Estimated by a model fitted to DFT

At the ML-estimated HSE06 level, a nearest-neighbor Be$_\text{Cu}$–Na$_\text{Cu}$ pair in cuprite Cu$_2$O shows an E$_{bind}$ (positive means attraction) for Be$_\text{Cu}^{-}$ + Na$_\text{Cu}^{0}$ → (Be$_\text{Cu}$-Na$_\text{Cu}$)$^{-}$ of 0.14 eV.
At the estimated HSE06 level, Cu on In's site next to interstitial Mn in bixbyite In2O3 in Ia-3 (remark: shallow levels aren't counted) shows a charge-state transition level (3+/2+) referenced to the VBM of 0.65 eV.
According to ML-estimated r2SCAN, interstitial lutetium diffusion in ordered ferroelectric Hf$_{0.5}$Zr$_{0.5}$O$_2$ in Pc (triply positive) has a migration barrier of 2.25 eV.
At the ML-predicted r2SCAN level, diffusion of the Sc$_\text{Ta}$-V$_\text{Ta}$ complex in WC-type TaN in P-6m2 shows a migration barrier of 3.69 eV.
According to estimated HSE06, a nearest-neighbor La$_\text{Zn}$–Mn$_\text{Ga}$ pair in monoclinic ZnGaInO$_4$ in P2/m (an ordered alloy) has an E$_{bind}$ (positive means attraction) for La$_\text{Zn}^{+}$ + Mn$_\text{Ga}^{+}$ → (La$_\text{Zn}$-Mn$_\text{Ga}$)$^{2+}$ of -0.14 eV.
According to ML-r2SCAN, interstitial arsenic diffusion in bixbyite Sc$_2$O$_3$ in Ia-3 (singly positive) has a migration barrier of 1.28 eV.
According to ML-predicted r2SCAN, Be migration by the interstitial mechanism in BN in F-43m (zinc-blende, charge 0) has a migration barrier of 1.34 eV.
At the surrogate HSE06 level, a nearest-neighbor Mo$_\text{Ga}$–K$_\text{i}$ pair in beta-Ga$_2$O$_3$ (remark: shallow levels aren't counted) shows a charge-state transition level (4+/3+) referenced to the VBM of 1.03 eV.
At the ML-estimated HSE06 level, As on Ga's site next to a vacancy of Ga in wurtzite GaN in P63mc shows an E$_{bind}$ (positive means attraction) for As$_\text{Ga}^{2+}$ + V$_\text{Ga}^{-}$ → (As$_\text{Ga}$-V$_\text{Ga}$)$^{+}$ of 1.76 eV.
At the ML-predicted r2SCAN level, diffusion of the Re$_\text{Hf}$-V$_\text{Hf}$ complex in polar orthorhombic HfO$_2$ in Pca2$_1$ (triply negative) shows a migration barrier of 3.09 eV.
According to ML-estimated HSE06, a substitutional magnesium impurity at the tungsten site next to interstitial vanadium in 2H-WS$_2$ in P6$_3$/mmc has an E$_{bind}$ (positive means attraction) for Mg$_\text{W}^{-}$ + vanadium$_\text{i}^{2+}$ → (Mg$_\text{W}$-vanadium$_\text{i}$)$^{+}$ of 1.97 eV.
According to estimated HSE06, a nearest-neighbor Cd$_\text{Al}$–Ti$_\text{Al}$ pair in theta-Al$_2$O$_3$ has an E$_{bind}$ (positive means attraction) for Fermi energy at the conduction band edge of -0.37 eV.
According to ML-HSE06, Re on Si's site next to Zn on Si's site in α-quartz SiO2 in P3221 has an E$_{bind}$ (positive means attraction) for Fermi energy at the valence band edge of 0.63 eV.
At the surrogate HSE06 level, a nearest-neighbor Cr$_\text{i}$–Li$_\text{i}$ pair in diamond cubic Si shows an E$_{bind}$ (positive means attraction) for neutral pair from neutral constituents of 0.34 eV.
According to surrogate HSE06, a nearest-neighbor Bi$_\text{Ge}$–Se$_\text{Ge}$ pair in diamond-cubic Ge (remark: shallow levels aren't counted) has a charge-state transition level (2+/+) under the CBM of 0.57 eV.
According to surrogate HSE06, a nearest-neighbor Au$_\text{C}$–H$_\text{i}$ pair in 4H-SiC has an E$_{bind}$ (positive means attraction) for Fermi energy at the valence band edge of 0.46 eV.
At the surrogate HSE06 level, a nearest-neighbor Mg$_\text{Zr}$–Y$_\text{Zr}$ pair in m-ZrO$_2$ shows an E$_{bind}$ (positive means attraction) for Mg$_\text{Zr}^{0}$ + Y$_\text{Zr}^{-}$ → (Mg$_\text{Zr}$-Y$_\text{Zr}$)$^{-}$ of 0.44 eV.
At the ML-estimated HSE06 level, Re migration by the interstitial mechanism in La2O3 in P-3m1 (hexagonal, charge +1) shows a migration barrier of 1.5 eV.
At the surrogate r2SCAN level, Br migration by the vacancy mechanism in C in Fd-3m (diamond-cubic, on C's site, paired with a vacancy of C, charge +1) shows a migration barrier of 9.22 eV.
At the surrogate HSE06 level, a nearest-neighbor Ga$_\text{Y}$–V$_\text{Y}$ pair in C-type Y$_2$O$_3$ shows an E$_{bind}$ (positive means attraction) for Fermi energy at the conduction band edge of -0.85 eV.
According to ML-predicted HSE06, a nearest-neighbor Y$_\text{Ti}$–Cu$_\text{i}$ pair in anatase TiO$_2$ has an E$_{bind}$ (positive means attraction) for Y$_\text{Ti}^{-}$ + Cu$_\text{i}^{2+}$ → (Y$_\text{Ti}$-Cu$_\text{i}$)$^{+}$ of 0.2 eV.
According to ML-estimated HSE06, a nearest-neighbor V$_\text{N}$–H$_\text{i}$ pair in sinoite (Si$_2$N$_2$O) has an E$_{bind}$ (positive means attraction) for V$_\text{N}^{-}$ + H$_\text{i}^{-}$ → (V$_\text{N}$-H$_\text{i}$)$^{2-}$ of 0.38 eV.
According to ML-estimated HSE06, a nearest-neighbor Mg$_\text{Si}$–Si$_\text{Hf}$ pair in hafnon (HfSiO$_4$) (remark: shallow levels aren't counted) has a charge-state transition level (+/0) referenced to the VBM of 0.86 eV.
At the ML-estimated HSE06 level, a nearest-neighbor Sr$_\text{Ge}$–Li$_\text{i}$ pair in rutile GeO$_2$ in P4$_2$/mnm (remark: shallow levels aren't counted) shows a charge-state transition level (0/−) referenced to the VBM of 1.06 eV.